Machine-learning estimates, not calculations

formula	method	remark	ideal work of separation [J m⁻²]
Al(001) in contact with MoN(10−11)	ML-estimated r2SCAN+rVV10	this method has passed no lab check, and failed one on pairs that react	3.1
BaNbO<sub>3</sub>(110)/MoB<sub>2</sub>(10-14)	ML-estimated r2SCAN+rVV10	-	1.5
ThGe(100)/PdP<sub>2</sub>O<sub>6</sub>(010)	ML-estimated r2SCAN+rVV10	this method failed a lab check: work of separation	1.4
Pd(001) in contact with NiGe(210)	ML-estimated r2SCAN+rVV10	this method has passed no lab check, and failed one on pairs that react	3.5
PtCoO<sub>2</sub>(01-12)/MnPt(101)	ML-estimated r2SCAN+rVV10	-	2.6
V<sub>2</sub>B<sub>3</sub>(010)/MgGeP<sub>2</sub>(001)	ML-estimated r2SCAN+rVV10	this method failed a lab check: work of separation	3.6
Ni<sub>3</sub>Sn<sub>4</sub>(001)/Tl(0001)	ML-estimated r2SCAN+rVV10	-	1.3
TiIr<sub>3</sub>(100)/Tm(10-10)	ML-estimated r2SCAN+rVV10	-	4.8
TmAu(100)/cubic HfO<sub>2</sub>(110)	ML-estimated r2SCAN+rVV10	this method failed a lab check: work of separation	2.3
HfH<sub>2</sub>(101)/ZrTe(10-10)	ML-estimated r2SCAN+rVV10	-	1
NbSi<sub>2</sub>(10-10)/Y<sub>6</sub>WO<sub>12</sub>(01-12)	ML-estimated r2SCAN+rVV10	this method failed a lab check: work of separation	2.1
ScSi(001)/AlSb(110)	ML-estimated r2SCAN+rVV10	this method failed a lab check: work of separation	1.2
CuAu<sub>3</sub>(111)/Ti<sub>3</sub>Al(0001)	ML-estimated r2SCAN+rVV10	-	4
body-centered cubic W(110)/Pt<sub>2</sub>Te<sub>3</sub>(0001)	ML-estimated r2SCAN+rVV10	-	2
Fm-3m LaS(100) on Fd-3m LiGa(100)	ML-estimated r2SCAN+rVV10	-	1.4
Gd<sub>2</sub>BiO<sub>2</sub>(001)/Hg<sub>3</sub>S<sub>2</sub>Cl<sub>2</sub>(100)	ML-estimated r2SCAN+rVV10	this method failed a lab check: work of separation	2.8